Every entry in this file is a machine-learned estimate of what the listed functional would return, not a calculated or measured result. Some random noise has been added.

Note on RuAl(110) bonded to NbB(111) with chromium at a dose of 8.1e14 cm^-2 in between (remark: this method has passed no lab check, and failed one on pairs that react): interfacial work of separation (both surfaces relaxed, impurity retained by the one that binds it more strongly) with ML-r2SCAN+rVV10 is about 4.36 J/m^2.
Estimated film-substrate work of separation (including relaxation, with the impurity remaining on the surface where it is more stable) for Al-terminated AlB2(0001) coated with CoAl(110), with carbon impurities at 1.2e15 cm⁻² at the boundary (remark: not checked against measurements) (ML-r2SCAN): about 2.18 J/m^2.
This section concerns a vacancy of C next to interstitial Na in 3C-SiC (F-43m), whose binding energy (positive if they attract) (between neutral defects) in ML-HSE06 is about 3.18 eV.
Next is Ru_i–Li_i in GaAs, where ML-HSE06 puts the binding energy (positive if they attract) (between neutral defects) at about 0.90 eV.
The interfacial work of separation (both surfaces relaxed, impurity retained by the one that binds it more strongly) that ML-r2SCAN assigns to Ru(0001) in contact with MoN(10-10) across an interface containing magnesium at an areal density of 11.4 nm^-2 (remark: not checked against measurements) is 2.21 J/m^2.
System: a C interstitial complexed with a N interstitial in zinc-blende BAs; functional: ML-HSE06; binding energy of the complex (isolated defects minus complex) for neutral pair from neutral constituents: 2.7 eV.
Question: For a single oxygen atom replacing S as a nearest neighbour of the carbon-on-S substitution in WS2 monolayer, what is the defect-pair binding energy (all species neutral, positive for attraction) in ML-HSE06? Answer: 0.2 eV.
Estimated binding energy (positive if they attract) (between neutral defects) for interstitial Ag next to interstitial Cu in HfO2 (Pca21) (ML-HSE06): 0.42 eV.
With the ML-HSE06 functional, the pair binding energy (energy released on pairing) for neutral defects for a vacancy of O next to La on Ga's site in β-Ga2O3 (C2/m) works out to about 0.7 eV.
Based on ML-r2SCAN, the relaxed work of adhesion for Rh(111) in contact with α-cristobalite-type SiO2(111) across an interface containing boron at 8.6 atoms per nm² (remark: not checked against measurements) is estimated at about 0.99 J/m^2.
The ML-r2SCAN+rVV10 result for the impurity-modified work of separation of the Cu(111)/NaTaO3(010) boundary decorated with 2.2 chromium atoms per square nanometre (remark: this method failed a lab check: a work of adhesion's change between two substrates) is about 1.3 J/m^2.
For W(110) on S-terminated Ti2SC(0001) with manganese at 0.75 monolayer coverage trapped beneath the film (remark: not checked against measurements), ML-r2SCAN gives the work of separation (relaxed, with the impurity staying on whichever surface gives the lower energy) as 2.8 J/m^2.
For platinum at an interstitial site at the Si(100) face beneath a layer of Mo (remark: an idealized interface), the ML-r2SCAN segregation energy is -1.98 eV.
Note on the (H$_{C}$ + Pd$_{Si}$) complex in 4H-SiC: binding energy (positive if they attract) (between neutral defects) with ML-HSE06 is about 3.6 eV.
In this work, the total binding energy (neutral cluster relative to all its separate neutral parts, positive if bound) for a dopant-vacancy complex of composition Ga2SeV in diamond-cubic Ge (Fd-3m) at the ML-HSE06 level is 2.9 eV.
With exchange and correlation described by ML-r2SCAN, the relaxed interfacial work of separation for the interface between Ag(111) and LaScO3(001) containing nitrogen at 0.40 monolayer coverage (remark: not checked against measurements) is about 0.56 J/m^2.
